Formula & Space group & Case & Method & Electron work function [eV] \\
\hline
SrCdSn2 & I4/mmm & (112) surface & ML-r2SCAN+rVV10 & 3.61 \\
UCa3Tc4 & Pmmm & (001) surface & ML-r2SCAN & 2.65 \\
Y6FeRu2 & P42/nmc & (210) surface & ML-r2SCAN & 3.01 \\
VGa3 & I4/mmm & (100) surface & ML-r2SCAN & 4.36 \\
Mg3Ga2Sn3 & Pnma & (201) surface & ML-PBEsol & 3.99 \\
Nb5AlAs3 & P6_3/mcm & (11-20) surface & ML-r2SCAN & 4.11 \\
FrSc4Hf3Au8 & P-6m2 & (0001) surface & ML-r2SCAN+rVV10 & 1.77 \\
Rh2MnIn & I4/mmm & (105) surface & ML-r2SCAN & 4.32 \\